Machine-learning estimates, not calculations

Task: estimate the surrogate HSE06 result for a pair made of sulfur replacing arsenic and an interstitial cobalt atom in GaAs.
Answer: pair binding energy (S(As)⁺ + Co(i)⁺ + 2 e⁻ -> (S(As)–Co(i))⁰, energy cost of separating the pair) 0.02 eV

Q: What does ML-HSE06 give for a pair made of strontium replacing indium and the oxygen vacancy in cubic In2O3?
A: The pair binding energy (neutral pair from neutral constituents, energy cost of separating the pair) is 3.01 eV.

Task: estimate the ML-predicted HSE06 result for a pair made of aluminum replacing zinc and potassium replacing indium in InGaZnO4 (P2/m) (an ordered alloy).
Answer: pair binding energy (neutral pair from neutral constituents, energy cost of separating the pair) 2.64 eV

Task: estimate the surrogate HSE06 result for Zn on Si's site next to interstitial O in alpha-quartz SiO2 (P3221).
Answer: pair binding energy (neutral pair from neutral constituents, energy cost of separating the pair) 2.23 eV

Q: What does surrogate HSE06 give for a vacancy of Al next to interstitial Ni in alpha-Al2O3 (R-3c)?
A: The pair binding energy (V(Al)⁺ + Ni(i)²⁺ -> (V(Al)–Ni(i))³⁺, energy cost of separating the pair) is 2.54 eV.

Task: estimate the estimated HSE06 result for a pair made of indium replacing aluminum and indium replacing aluminum in AlN.
Answer: pair binding energy (In(Al)⁰ + In(Al)⁰ -> (In(Al)–In(Al))⁰, energy cost of separating the pair) -0.06 eV

Q: What does estimated HSE06 give for a pair made of titanium replacing zirconium and titanium replacing zirconium in monoclinic ZrO2 (P21/c)?
A: The pair binding energy (Ti(Zr)⁰ + Ti(Zr)⁺ -> (Ti(Zr)–Ti(Zr))⁺, energy cost of separating the pair) is 0.17 eV.

Q: What does ML-estimated HSE06 give for a pair made of copper replacing gallium and an interstitial copper atom in GaN?
A: The pair binding energy (neutral pair from neutral constituents, energy cost of separating the pair) is 4.38 eV.